Rough figures, taken from calculations and perturbed at random.

For Al on Ga's site next to interstitial Ga in wurtzite GaN (P63mc) (remark: Al_Ga–Ga_i(+3) has rearranged away from the named sites), the approximate r²SCAN binding energy (positive if they attract) (Al_Ga(0) + Ga_i(+3) → Al_Ga–Ga_i(+3)) is 0.40 eV.
What does approximate r2SCAN with HSE06 band edges give for the electron barrier of PdGe deposited on AlN (10-10) (remark: this method failed its lab check)? about 2.90 eV.
In approximate HSE, the transition level below conduction band (+2/0) associated with the Al–Sn complex (Al(Zn)–Sn(Ga)) in InGaZnO4 (P2/m, an ordered alloy) (remark: at or just beyond a band edge in HSE06) is about -0.16 eV.
When the In–N complex (In(Ga)–N(As)) in zincblende GaAs (F-43m) is treated with approximate HSE, the binding energy (positive if they attract) (between neutral defects) is -0.11 eV.
Result for Mn substituting for Al or Ga at the Al0.25Ga0.75N/GaN(0001) interface (2.85×10¹⁴ per cm²), approximate r²SCAN level, segregation energy (from the interior of Al0.25Ga0.75N): about -0.02 eV.
